Surrogate-model predictions

compound, space group, system, theory, remark, result
gallium mononitride, -, Sn_Ga–Re_Ga center, ML-predicted HSE, shallow levels aren't counted, E(+4/+3) - E_VBM 0.15 eV
α-aluminum(III) oxide, R-3c, complex of interstitial vanadium and a zinc atom occupying an aluminum lattice site, estimated HSE, shallow levels aren't counted, E_CBM - E(0/-1) 1.47 eV
bixbyite diindium trioxide, -, W_In–Be_In center, ML-estimated HSE, -, "binding energy Eb (neutral defects, energy released on pairing) 2.91 eV"
4H-carborundum, P6_3mc, Sc_Si–Ge_C center, ML-predicted HSE, -, "binding energy Eb (Ge_C^{×} + Sc_Si^{×} ⇌ (Ge_C-Sc_Si)^{×}, energy released on pairing) 0.53 eV"
monoclinic zirconium(IV) oxide, P2_1/c, Ni_i–Mg_Zr center, ML-predicted HSE, shallow levels aren't counted, E(-1/-2) - E_VBM 3.72 eV
aluminium nitride, -, H_i–C_i center, surrogate HSE, shallow levels aren't counted, E(+1/0) - E_VBM 2.69 eV
α-quartz silicon(IV) oxide, -, P_O–C_Si center, surrogate HSE, -, "binding energy Eb (C_Si^{•} + P_O^{•} ⇌ (C_Si-P_O)^{••}, energy released on pairing) 3.55 eV"
β-gallium sesquioxide, -, W_Ga–C_O center, ML-HSE, -, "binding energy Eb (C_O^{••••} + W_Ga^{•} ⇌ (C_O-W_Ga)^{•••••}, energy released on pairing) -1.37 eV"
gallium monoarsenide, -, Nb_Ga–Cu_Ga center, estimated HSE, -, "binding energy Eb (Cu_Ga′ + Nb_Ga^{••} ⇌ (Cu_Ga-Nb_Ga)^{•}, energy released on pairing) 0.67 eV"
monoclinic hafnium(IV) oxide, P2_1/c, Cr_i–V_Hf center, ML-predicted HSE, -, "binding energy Eb (V_Hf′′′′ + Cr_i^{•••} ⇌ (V_Hf-Cr_i)′, energy released on pairing) 5.46 eV"
rutile germanium(IV) oxide, -, La_Ge–C_Ge center, ML-predicted HSE, -, "binding energy Eb (C_Ge^{×} + La_Ge′ ⇌ (C_Ge-La_Ge)′, energy released on pairing) 1.01 eV"
lanthanum aluminium oxide, R-3c, "H_i diffusion, rhombohedral, q = -1", estimated HSE, -, migration barrier 1.02 eV
diamond cubic Si, Fd-3m, interstitial C next to interstitial Cu, ML-HSE, shallow levels aren't counted, E(+1/0) - E_VBM 0.45 eV
HfZrO4, Pc, "Be on Zr's site next to N on O's site, an ordered alloy", estimated HSE, shallow levels aren't counted, E(+2/+1) - E_VBM 2.21 eV
InP, F-43m, "Re migration by the vacancy mechanism, zinc-blende, on In's site, paired with a vacancy of In, charge +1", ML-predicted r²SCAN, -, migration barrier 2.37 eV
zinc-blende SiGe, F-43m, "B on Si's site next to interstitial Si, an ordered alloy", ML-HSE, -, "binding energy Eb (B_Si′ + Si_i^{••} ⇌ (B_Si-Si_i)^{•}, energy released on pairing) 1.31 eV"